Approximate values from a learned model for possibly hypothetical materials (not calculations):

When YScO3(100) (Pnma) covered by NbPd3(112) (I4/mmm) is calculated with ML-r2SCAN+rVV10 (remark: this method failed a lab check), the work of separation (WoS) is 2.08 J/m2.
We ran ML-r2SCAN on a (001) slab of Fe2Ni6Rh (#12) and found that its work function is 4.57 eV.